Formula	Symmetry	Functional	Interband ε2 (5 eV)
RaAc11Sb4Te8	Pmmm	ML-r²SCAN+rVV10	8.46
Mo3Nb2	#139	ML-r2SCAN	20.3
As2BiSbW4	#187	ML-r2SCAN	14.5
Al4IrMnSr2	#38	ML-r2SCAN	5.31
HfMnMoNb	#216	ML-r2SCAN	13.4
Ag2AlCa2	#71	ML-r2SCAN	4.16
La3CoIn10	Pmmm	ML-r2SCAN	6.64
AlLaSi	#14	ML-r2SCAN	9.3
AlMoRu2	#123	ML-r2SCAN	11.8
Al4V3W3	#21	ML-r2SCAN	12.6
CoGeY	#129	ML-r2SCAN	9.2
AuNi4Sn3Y2	#115	ML-r2SCAN	7.37
As3Ni2Sr3	#12	ML-r2SCAN	6.60
Y8Ge3Te4S	R-3m	ML-r²SCAN+rVV10	9.3
PdPtRh	#107	ML-r2SCAN	4.19
CaN2Ni2Sr	#115	ML-r2SCAN	3.40
CaMnP2Ru2	#99	ML-r2SCAN	8.16
Pd3Te4Zr	#215	ML-r²SCAN+rVV10	6.63
Sr3MgIr2Pd2Pt2	Cm	ML-r2SCAN	5.25
MnSb2Ti6	#189	ML-r2SCAN	8.44
Ba2MgGa3Pt26	C2	ML-r2SCAN	6.05
CaCuIn2	#63	ML-r2SCAN	4.37
CuY2	#12	ML-r2SCAN	4.95
Ag12Au9BiPd8Rh5	#164	ML-r2SCAN	5.16